{"compound": "IrSn on Si(001), with segregated F", "method": "ML-r2SCAN with HSE06 band edges", "remark": "this method failed a lab check", "n-type barrier height [eV]": 0.7}
{"compound": "3C-SiC(100)/CuZn interface", "method": "ML-r2SCAN with HSE06 band edges", "remark": "this method failed a lab check", "n-type barrier height [eV]": 0.5}
{"compound": "InAlAs2(001)/YCu5 interface", "method": "ML-r2SCAN with HSE06 band edges", "remark": "this method failed a lab check", "n-type barrier height [eV]": 0.3}
{"compound": "Au3Cu on Ge(110)", "method": "ML-r2SCAN with HSE06 band edges", "remark": "this method failed a lab check", "n-type barrier height [eV]": 0.6}
{"compound": "β-Ga2O3(100)/Sc3CoC4 interface", "method": "ML-r2SCAN with HSE06 band edges", "remark": "this method failed a lab check", "n-type barrier height [eV]": 0.0}
{"compound": "AlN(0001)/YGa interface", "method": "ML-r2SCAN with HSE06 band edges", "remark": "this method failed a lab check", "n-type barrier height [eV]": 2.3}
{"compound": "Si(100)/ScGa2 interface, with interfacial Y", "method": "ML-r2SCAN with HSE06 band edges", "remark": "this method failed a lab check", "n-type barrier height [eV]": 0.2}
{"compound": "GaN(0001)/ScPt3 interface", "method": "ML-r2SCAN with HSE06 band edges", "remark": "this method failed a lab check", "n-type barrier height [eV]": 1.5}
{"compound": "GaN(0001)/ScNiGa2 interface", "method": "ML-r2SCAN with HSE06 band edges", "remark": "this method failed a lab check", "n-type barrier height [eV]": 0.9}
{"compound": "Si(111)/ScRe2 interface, with interfacial As", "method": "ML-r2SCAN with HSE06 band edges", "remark": "this method failed a lab check", "n-type barrier height [eV]": 0.3}
{"compound": "PtPb4 on O-terminated diamond(110)", "method": "ML-r2SCAN with HSE06 band edges", "remark": "this method failed a lab check", "n-type barrier height [eV]": 3.5}
{"compound": "AlGaSb2(110)/ZrC interface", "method": "ML-r2SCAN with HSE06 band edges", "remark": "this method failed a lab check", "n-type barrier height [eV]": 0.4}
{"compound": "4H-SiC(000-1)/ScCo interface", "method": "ML-r2SCAN with HSE06 band edges", "remark": "this method failed a lab check", "n-type barrier height [eV]": 1.6}
{"compound": "CdS(0001)/Yb3Ge5 interface", "method": "ML-r2SCAN with HSE06 band edges", "remark": "this method failed a lab check", "n-type barrier height [eV]": -0.3}
{"compound": "ZrSi on β-Ga2O3(100)", "method": "ML-r2SCAN with HSE06 band edges", "remark": "this method failed a lab check", "n-type barrier height [eV]": 0.1}
{"compound": "Cd on AlN(10-10)", "method": "ML-r2SCAN with HSE06 band edges", "remark": "this method failed a lab check", "n-type barrier height [eV]": 2.8}